ML estimates for materials that may not exist.

When K<sub>i</sub> in zirconium tin lead oxide (Zr<sub>12</sub>Sn<sub>3</sub>PbO<sub>32</sub>) (space group R-3m) is calculated with an ML model of the study of a defect (r²SCAN, against HSE06's band edges) (remark: further charges may be stable), the defect's formation energy in mid-gap, under the growth that favours it is 5.78 eV.
When S<sub>Cd</sub> in ordered CdTe<sub>0.2</sub>S<sub>0.8</sub> (space group I-4m2) (growth conditions giving the lowest defect formation energy) is calculated with ML-r²SCAN+rVV10 with HSE06 band edges (remark: further charges may be stable), the formation energy with Fermi level in mid gap is 2.37 eV.
When V<sub>S</sub> in AlLa<sub>3</sub>RbS<sub>6</sub>Te<sub>4</sub> (space group P-1) (growth conditions giving the lowest defect formation energy) is calculated with ML-r²SCAN+rVV10 with HSE06 band edges (remark: further charges may be stable), the formation energy with Fermi level in mid gap is 1.07 eV.
We ran ML-r²SCAN+rVV10 with HSE06 band edges on Sr<sub>Se</sub> in zirconium strontium selenide (Zr<sub>3</sub>Sr<sub>2</sub>Se<sub>8</sub>) (space group C2/m) (growth conditions giving the lowest defect formation energy) (remark: further charges may be stable) and found that its formation energy with Fermi level in mid gap is 1.47 eV.
When O<sub>i</sub> in phosphorus pentoxide (space group Pnma) (growth conditions giving the lowest defect formation energy) is calculated with ML-r²SCAN+rVV10 with HSE06 band edges (remark: further charges may be stable), the formation energy with Fermi level in mid gap is 2.40 eV.
We ran ML-r²SCAN+rVV10 with HSE06 band edges on Sn<sub>Bi</sub> in bismuth magnesium selenide (Bi<sub>2</sub>MgSe<sub>4</sub>) (space group R-3m) (growth conditions giving the lowest defect formation energy) (remark: further charges may be stable) and found that its formation energy with Fermi level in mid gap is 0.20 eV.
When Cu on Zn's site in Cu2ZnGeSe4 (space group I-42m) (in the growth that favours it most) is calculated with ML-r²SCAN with HSE06 band edges (remark: further charges may be stable), the formation energy with Fermi level in mid gap is 0.10 eV.
When O<sub>i</sub> in silver palladium indium oxide (AgPdInO<sub>4</sub>) (space group Imma) (growth conditions giving the lowest defect formation energy) is calculated with ML-r²SCAN with HSE06 band edges (remark: further charges may be stable), the formation energy with Fermi level in mid gap is 2.06 eV.
We ran ML-r²SCAN with HSE06 band edges on In<sub>i</sub> in indium fluoride (space group Cmcm) (growth conditions giving the lowest defect formation energy) (remark: further charges may be stable) and found that its formation energy with Fermi level in mid gap is -2.34 eV.
We ran an ML model of the study of a defect (r²SCAN, against HSE06's band edges) on As<sub>Si</sub> in silicon (space group Cmcm) (remark: further charges may be stable) and found that its defect's formation energy in mid-gap, under the growth that favours it is 0.36 eV.
When Sm<sub>Cd</sub> in ordered Mg<sub>0.5</sub>Cd<sub>0.5</sub>Te (space group R3m) (growth conditions giving the lowest defect formation energy) is calculated with ML-r²SCAN+rVV10 with HSE06 band edges (remark: further charges may be stable), the formation energy with Fermi level in mid gap is 1.17 eV.
When H<sub>i</sub> in AlBaLaO<sub>6</sub>Ti (space group P4<sub>2</sub>/mmc) is calculated with an ML model of the study of a defect (r²SCAN, against HSE06's band edges, with one trapped carrier's self-interaction removed) (remark: further charges may be stable), the defect's formation energy in mid-gap, under the growth that favours it is 1.08 eV.
We ran an ML model of the study of a defect (r²SCAN, against HSE06's band edges) on H<sub>i</sub> in Cu<sub>2</sub>GeHgS<sub>4</sub> (space group Pmn2<sub>1</sub>) (remark: further charges may be stable) and found that its defect's formation energy in mid-gap, under the growth that favours it is 1.38 eV.
We ran an ML model of the study of a defect (r²SCAN, against HSE06's band edges) on Cl<sub>N</sub> in ordered Ga<sub>0.5</sub>Al<sub>0.5</sub>N (space group R3m) (remark: further charges may be stable) and found that its defect's formation energy in mid-gap, under the growth that favours it is 3.24 eV.
We ran ML-r²SCAN with HSE06 band edges on As on S's site in CsTlSO4 (space group Cmcm) (in the growth that favours it most) (remark: further charges may be stable) and found that its formation energy with Fermi level in mid gap is 0.20 eV.
When F on Te's site in HgBeTe2 (space group I-42d) (in the growth that favours it most) is calculated with ML-r²SCAN+rVV10 with HSE06 band edges (remark: further charges may be stable), the formation energy with Fermi level in mid gap is 1.94 eV.
When Cl on O's site in CaGa2O4 (space group P21/c) (in the growth that favours it most) is calculated with ML-r²SCAN with HSE06 band edges (remark: further charges may be stable), the formation energy with Fermi level in mid gap is 0.63 eV.
When Sb on Te's site in AgAl3Sb2Te2 (space group P-4m2) (in the growth that favours it most) is calculated with ML-r²SCAN with HSE06 band edges (remark: further charges may be stable), the formation energy with Fermi level in mid gap is 0.28 eV.
When Ir<sub>i</sub> in ordered CdSe<sub>0.75</sub>S<sub>0.25</sub> (space group Pmn2<sub>1</sub>) is calculated with an ML model of the study of a defect (r²SCAN, against HSE06's band edges, with one trapped carrier's self-interaction removed) (remark: further charges may be stable), the defect's formation energy in mid-gap, under the growth that favours it is 3.04 eV.
We ran an ML model of the study of a defect (r²SCAN, against HSE06's band edges, with one trapped carrier's self-interaction removed) on H<sub>i</sub> in magnesium metagermanate (space group R-3) (remark: further charges may be stable) and found that its defect's formation energy in mid-gap, under the growth that favours it is 0.82 eV.
When Nd replacing In in monoclinic Cu₂InGaS₂Se₂ (space group C2) (in the growth that favours it most) is calculated with ML-r²SCAN+rVV10 with HSE06 band edges (remark: further charges may be stable), the formation energy with Fermi level in mid gap is 1.35 eV.
We ran ML-r²SCAN with HSE06 band edges on As<sub>O</sub> in thulium uranium oxide (Tm<sub>6</sub>UO<sub>12</sub>) (space group R-3) (growth conditions giving the lowest defect formation energy) (remark: further charges may be stable) and found that its formation energy with Fermi level in mid gap is 3.60 eV.
We ran ML-r²SCAN with HSE06 band edges on F<sub>S</sub> in Cu<sub>2</sub>S<sub>2</sub>Se<sub>2</sub>SiZn (space group C2) (growth conditions giving the lowest defect formation energy) (remark: further charges may be stable) and found that its formation energy with Fermi level in mid gap is 1.80 eV.
When In<sub>Cd</sub> in mercury cadmium telluride (HgCd<sub>2</sub>Te<sub>3</sub>) (space group Cmc2<sub>1</sub>) (growth conditions giving the lowest defect formation energy) is calculated with ML-r²SCAN+rVV10 with HSE06 band edges (remark: further charges may be stable), the formation energy with Fermi level in mid gap is -0.04 eV.
When interstitial H in ZrSiO4 (space group I41/amd) is calculated with an ML model of the study of a defect (r²SCAN, against HSE06's band edges) (remark: further charges may be stable), the defect's formation energy in mid-gap, under the growth that favours it is 1.35 eV.
When S<sub>i</sub> in zinc indium sulfide (space group Fd-3m) (growth conditions giving the lowest defect formation energy) is calculated with ML-r²SCAN with HSE06 band edges (remark: further charges may be stable), the formation energy with Fermi level in mid gap is 1.66 eV.
We ran ML-r²SCAN with HSE06 band edges on Se<sub>O</sub> in copper niobium oxide (CuNb<sub>3</sub>O<sub>8</sub>) (space group P2<sub>1</sub>/c) (growth conditions giving the lowest defect formation energy) (remark: further charges may be stable) and found that its formation energy with Fermi level in mid gap is 3.46 eV.
We ran ML-r²SCAN with HSE06 band edges on C<sub>P</sub> in silver phosphide (Ag<sub>2</sub>P<sub>3</sub>) (space group C2/m) (growth conditions giving the lowest defect formation energy) (remark: further charges may be stable) and found that its formation energy with Fermi level in mid gap is 2.22 eV.
When Sb<sub>Te</sub> in scandium gallium telluride (Sc<sub>3</sub>GaTe<sub>6</sub>) (space group Cmc2<sub>1</sub>) (growth conditions giving the lowest defect formation energy) is calculated with ML-r²SCAN+rVV10 with HSE06 band edges (remark: further charges may be stable), the formation energy with Fermi level in mid gap is 0.90 eV.
We ran ML-r²SCAN+rVV10 with HSE06 band edges on O<sub>Te</sub> in barium palladium telluride (BaPdTe) (space group I4<sub>1</sub>md) (growth conditions giving the lowest defect formation energy) (remark: further charges may be stable) and found that its formation energy with Fermi level in mid gap is 2.57 eV.
We ran ML-r²SCAN+rVV10 with HSE06 band edges on Se on Sb's site in Rb3Sb (space group P63/mmc) (in the growth that favours it most) (remark: further charges may be stable) and found that its formation energy with Fermi level in mid gap is -0.04 eV.
When H<sub>i</sub> in potassium gold arsenide (K<sub>2</sub>AuAs) (space group Cmcm) (growth conditions giving the lowest defect formation energy) is calculated with ML-r²SCAN+rVV10 with HSE06 band edges (remark: further charges may be stable), the formation energy with Fermi level in mid gap is 1.32 eV.